Surrogate-model predictions

At the surrogate r2SCAN+rVV10 level, Fm-3m Pt(100) on Fm-3m Ni(100) shows a work of separation (WoS) of 4.9 J/m^2.
According to surrogate r2SCAN+rVV10, LiTl(100) with a Pd$_{7}$Se$_{2}$(001) overlayer has a work of separation (WoS) of 2.2 J/m^2.
According to surrogate r2SCAN+rVV10, InGaO$_{3}$(11$\bar{2}$0) with an InP(100) overlayer has a work of separation (WoS) of 1.5 J/m^2.
At the surrogate r2SCAN+rVV10 level, Sr$_{4}$P$_{2}$O(001) with a Ba$_{2}$ZrO$_{4}$(001) overlayer shows a work of separation (WoS) of 0.8 J/m^2.
At the surrogate r2SCAN+rVV10 level, Pm-3m PrB6(111) on P63/mmc TaS2(0001) shows a work of separation (WoS) of 1 J/m^2.
At the surrogate r2SCAN+rVV10 level, P6/mmm NbB2(10-11) on Fm-3m VH2(111) shows a work of separation (WoS) of 2.5 J/m^2.
According to surrogate r2SCAN+rVV10, Lu$_{2}$WO$_{6}$(001) with an OsP$_{2}$(010) overlayer has a work of separation (WoS) of 1.3 J/m^2.
According to surrogate r2SCAN+rVV10, CaZrO$_{3}$(001) with a LaTaO$_{4}$(100) overlayer has a work of separation (WoS) of 1.5 J/m^2.
At the surrogate r2SCAN+rVV10 level, BeTe(100) with a ThTe(110) overlayer (remark: this method failed a lab check: work of separation) shows a work of separation (WoS) of 1.3 J/m^2.
According to surrogate r2SCAN+rVV10, trigonal La$_{2}$O$_{3}$(0001) with a Ca(100) overlayer (remark: this method failed a lab check: work of separation) has a work of separation (WoS) of 1 J/m^2.
At the surrogate r2SCAN+rVV10 level, TaO$_{2}$(100) with a Ti$_{2}$AlN(0001) overlayer shows a work of separation (WoS) of 4.4 J/m^2.
According to surrogate r2SCAN+rVV10, NbO(100) with a CrSb(0001) overlayer has a work of separation (WoS) of 2.8 J/m^2.
According to surrogate r2SCAN+rVV10, MgSb$_{2}$O$_{6}$(001) with a Pb(100) overlayer (remark: this method failed a lab check: work of separation) has a work of separation (WoS) of 1.5 J/m^2.
According to surrogate r2SCAN+rVV10, InAs(100) with a LaSe(100) overlayer (remark: this method failed a lab check: work of separation) has a work of separation (WoS) of 1.4 J/m^2.
At the surrogate r2SCAN+rVV10 level, cubic CdS(110) with a hexagonal NbN(10$\bar{1}$0) overlayer (remark: this method failed a lab check: work of separation) shows a work of separation (WoS) of 0.4 J/m^2.
At the surrogate r2SCAN+rVV10 level, InSb(110) with a PtO$_{2}$(100) overlayer shows a work of separation (WoS) of 2.3 J/m^2.
According to surrogate r2SCAN+rVV10, InSb(100) with a BaHfN$_{2}$(001) overlayer has a work of separation (WoS) of 0.9 J/m^2.
At the surrogate r2SCAN+rVV10 level, CdF$_{2}$(110) with a NbIr(101) overlayer (remark: this method failed a lab check: work of separation) shows a work of separation (WoS) of 1.9 J/m^2.
At the surrogate r2SCAN+rVV10 level, I4/mcm Zr2Si(101) on Fm-3m SrS(100) (remark: this method failed a lab check: work of separation) shows a work of separation (WoS) of 1.2 J/m^2.
At the surrogate r2SCAN+rVV10 level, Cu$_{2}$ZnSnS$_{4}$(001) with a LuIr$_{2}$(100) overlayer (remark: this method failed a lab check: work of separation) shows a work of separation (WoS) of 3.3 J/m^2.
At the surrogate r2SCAN+rVV10 level, bcc W(111) with a Pt$_{2}$Ge(10$\bar{1}$1) overlayer shows a work of separation (WoS) of 4.7 J/m^2.
According to surrogate r2SCAN+rVV10, trigonal SiO$_{2}$(01$\bar{1}$1) with a RhSi(110) overlayer (remark: this method failed a lab check: work of separation) has a work of separation (WoS) of 1.6 J/m^2.
At the surrogate r2SCAN+rVV10 level, Pd$_{3}$Sn(110) with an IrGe$_{4}$(10$\bar{1}$1) overlayer shows a work of separation (WoS) of 2.8 J/m^2.
According to surrogate r2SCAN+rVV10, BaMgF$_{4}$(010) with a K$_{2}$S(110) overlayer has a work of separation (WoS) of 0.5 J/m^2.
At the surrogate r2SCAN+rVV10 level, P63mc MoN(10-10) on F-43m NbFeSb(110) (remark: this method failed a lab check: work of separation) shows a work of separation (WoS) of 3 J/m^2.
According to surrogate r2SCAN+rVV10, cubic TaN(100) with a PdSb$_{2}$(100) overlayer has a work of separation (WoS) of 1.3 J/m^2.
According to surrogate r2SCAN+rVV10, GaP(110) with a RhTe(10$\bar{1}$1) overlayer (remark: this method failed a lab check: work of separation) has a work of separation (WoS) of 1.4 J/m^2.
At the surrogate r2SCAN+rVV10 level, TmNiSb(110) with a Ni$_{2}$In$_{3}$(01$\bar{1}$1) overlayer (remark: this method failed a lab check: work of separation) shows a work of separation (WoS) of 1.9 J/m^2.
At the surrogate r2SCAN+rVV10 level, CaBr$_{2}$(110) with a Nb(100) overlayer (remark: this method failed a lab check: work of separation) shows a work of separation (WoS) of 0.6 J/m^2.
According to surrogate r2SCAN+rVV10, YScO$_{3}$(001) with a Zr$_{5}$Ge$_{3}$(10$\bar{1}$0) overlayer (remark: this method failed a lab check: work of separation) has a work of separation (WoS) of 2.7 J/m^2.
According to surrogate r2SCAN+rVV10, PtSn$_{2}$(111) with a LuMg(111) overlayer has a work of separation (WoS) of 2.7 J/m^2.
At the surrogate r2SCAN+rVV10 level, P63/mcm Hf5Ge3(10-10) on Fd-3m Si(100) (remark: this method failed a lab check: work of separation) shows a work of separation (WoS) of 3.1 J/m^2.